According to ML-DFT (r2SCAN), Zr2Ti3Ir in P63/mmc has an optical absorption per unit volume of a small spherical particle in water between 700 and 1350 nm of 4.08 μm²/μm³. According to ML-r2SCAN+rVV10, BaSrZn3 intermetallic in Cmcm, #63 has an optical absorption per unit volume of a small spherical particle in water between 700 and 1350 nm of 5.20 μm²/μm³. According to ML-DFT (r2SCAN), SrMg2Ga intermetallic in P4/nmm, #129 has an optical absorption per unit volume of a small spherical particle in water between 700 and 1350 nm of 4.42 μm²/μm³. At the ML-DFT (r2SCAN) level, the lanthanum silver arsenide LaAgAs4 in Cmcm, #63 shows an optical absorption per unit volume of a small spherical particle in water between 700 and 1350 nm of 4.63 μm²/μm³. At the ML-DFT (r2SCAN) level, La3Co2Sn3 intermetallic in C2/m, #12 shows an optical absorption per unit volume of a small spherical particle in water between 700 and 1350 nm of 5.22 μm²/μm³. According to ML-DFT (r2SCAN), IrRh2Pd2 in P-3m1 has an optical absorption per unit volume of a small spherical particle in water between 700 and 1350 nm of 1.58 μm²/μm³. According to ML-DFT (r2SCAN), CaPt4In2Al intermetallic in R-3m, #166 has an optical absorption per unit volume of a small spherical particle in water between 700 and 1350 nm of 4.30 μm²/μm³. According to ML-DFT (r2SCAN), the lanthanum zinc iridium oxide LaZn4Ir2O in Cmmm, #65 has an optical absorption per unit volume of a small spherical particle in water between 700 and 1350 nm of 5.66 μm²/μm³. At the ML-DFT (r2SCAN) level, CeCdSn intermetallic in P-62m, #189 shows an optical absorption per unit volume of a small spherical particle in water between 700 and 1350 nm of 3.41 μm²/μm³. At the ML-DFT (r2SCAN) level, La2Ga2Ag intermetallic in C2/c, #15 shows an optical absorption per unit volume of a small spherical particle in water between 700 and 1350 nm of 5.08 μm²/μm³. At the ML-r2SCAN+rVV10 level, the nickel bismuth oxide Ni3Bi2O in Cmcm, #63 shows an optical absorption per unit volume of a small spherical particle in water between 700 and 1350 nm of 5.36 μm²/μm³. At the ML-DFT (r2SCAN) level, Pt2PdZn in R-3m shows an optical absorption per unit volume of a small spherical particle in water between 700 and 1350 nm of 3.43 μm²/μm³. At the ML-r2SCAN+rVV10 level, KSrZnGa2Si2Pt3 in P4/nmm, #129 shows an optical absorption per unit volume of a small spherical particle in water between 700 and 1350 nm of 5.31 μm²/μm³. According to ML-DFT (r2SCAN), La2Cu3Al intermetallic in P63/mmc, #194 has an optical absorption per unit volume of a small spherical particle in water between 700 and 1350 nm of 4.11 μm²/μm³. According to ML-DFT (r2SCAN), BaSr5Zn20Bi10 in I4/mcm has an optical absorption per unit volume of a small spherical particle in water between 700 and 1350 nm of 3.54 μm²/μm³. At the ML-DFT (r2SCAN) level, V4AlAsN2 in P-6m2, #187 shows an optical absorption per unit volume of a small spherical particle in water between 700 and 1350 nm of 4.76 μm²/μm³. At the ML-DFT (r2SCAN) level, Pd4Au3Bi in I4/mmm shows an optical absorption per unit volume of a small spherical particle in water between 700 and 1350 nm of 4.62 μm²/μm³. At the ML-DFT (r2SCAN) level, MgHfZrCN2 in P3m1, #156 shows an optical absorption per unit volume of a small spherical particle in water between 700 and 1350 nm of 4.42 μm²/μm³. According to ML-r2SCAN+rVV10, Sb8Te in C2/m, #12 has an optical absorption per unit volume of a small spherical particle in water between 700 and 1350 nm of 1.41 μm²/μm³. According to ML-DFT (r2SCAN), Sc4Al4ZnNiPd3 in Cmcm, #63 has an optical absorption per unit volume of a small spherical particle in water between 700 and 1350 nm of 5.42 μm²/μm³. According to ML-DFT (r2SCAN), Ca2LaCu6 in P6/mmm has an optical absorption per unit volume of a small spherical particle in water between 700 and 1350 nm of 5.50 μm²/μm³. According to ML-DFT (r2SCAN), Cu5Sn intermetallic in Fm-3m, #225 has an optical absorption per unit volume of a small spherical particle in water between 700 and 1350 nm of 2.27 μm²/μm³. At the ML-DFT (r2SCAN) level, Ti3Hf2Ni intermetallic in P-3m1, #164 shows an optical absorption per unit volume of a small spherical particle in water between 700 and 1350 nm of 4.38 μm²/μm³. According to ML-DFT (r2SCAN), GaPt intermetallic in Cmmm, #65 has an optical absorption per unit volume of a small spherical particle in water between 700 and 1350 nm of 6.12 μm²/μm³. According to ML-DFT (r2SCAN), Sc9Zn2Cu9Sn6Ru4 in Pmmm, #47 has an optical absorption per unit volume of a small spherical particle in water between 700 and 1350 nm of 5.16 μm²/μm³. According to ML-DFT (r2SCAN), La2AgAl3 in Fmmm has an optical absorption per unit volume of a small spherical particle in water between 700 and 1350 nm of 6.53 μm²/μm³. According to ML-DFT (r2SCAN), TiCrGeB8Mo11 in P2/m has an optical absorption per unit volume of a small spherical particle in water between 700 and 1350 nm of 3.72 μm²/μm³. At the ML-DFT (r2SCAN) level, LaCo2Al5 in Pban shows an optical absorption per unit volume of a small spherical particle in water between 700 and 1350 nm of 6.06 μm²/μm³. According to ML-DFT (r2SCAN), Rh3Sn2 intermetallic in P-3m1, #164 has an optical absorption per unit volume of a small spherical particle in water between 700 and 1350 nm of 5.51 μm²/μm³. At the ML-DFT (r2SCAN) level, the yttrium copper nickel germanide Y2Cu5NiGe6 in P-6m2, #187 shows an optical absorption per unit volume of a small spherical particle in water between 700 and 1350 nm of 4.95 μm²/μm³. At the ML-DFT (r2SCAN) level, the magnesium tin nitride Mg2SnN in R-3m, #166 shows an optical absorption per unit volume of a small spherical particle in water between 700 and 1350 nm of 2.51 μm²/μm³. According to ML-DFT (r2SCAN), GaY2In2 intermetallic in Cmcm, #63 has an optical absorption per unit volume of a small spherical particle in water between 700 and 1350 nm of 5.06 μm²/μm³.